Machine-learning estimates, not calculations

ML-r2SCAN gives interstitial antimony diffusion in CdTe (space group F-43m) (zinc-blende, charge -1) a diffusion barrier of 0.68 eV. ML-predicted r2SCAN predicts that the 0 state of interstitial Co in 4H-SiC has a diffusion barrier of 1.44 eV. surrogate r2SCAN gives the Nb_Si-V_Si pair in the +1 charge state in Si (diamond-cubic) a migration barrier of 1.86 eV. ML-predicted HSE06 gives Pd migration by the interstitial mechanism in ZrO2 (space group P42/nmc) (tetragonal, charge +2) a kinetic barrier to long-range diffusion of 2.32 eV. ML-HSE06 gives the interstitial F atom, q = -1 in bixbyite Sc2O3 a migration barrier of 1.47 eV. surrogate r2SCAN gives vacancy-mediated Nb diffusion in La2O3 (space group P-3m1) (hexagonal, on La's site, paired with a vacancy of La, charge -1) a migration enthalpy of 2.04 eV. ML-predicted r2SCAN predicts that Ni atom at an interstitial site [+2] in InGaAs2 (space group P-4m2) (ordered zinc-blende) has an energy barrier for diffusion (excluding formation) of 0.54 eV. surrogate r2SCAN gives migration of interstitial Ge in Y2O3 (space group Ia-3) (bixbyite, charge -2) a diffusion barrier of 1.32 eV.